Machine-learning estimates for materials that may not exist (not calculations)

Compound; Space group; Case; Method; Surface energy [J/m²]
Ho₂Ni₂Zn (100); Immm; -; ML-r2SCAN; 1.46
Hf₂Ge₃Si (010); Pmma; -; ML-r2SCAN; 1.31
La3ZrO; Pm-3m; (111) surface; ML-r²SCAN+rVV10; 1.20
Sm₅Cu₂Sn (103); I4/mcm; -; ML-r2SCAN; 1.05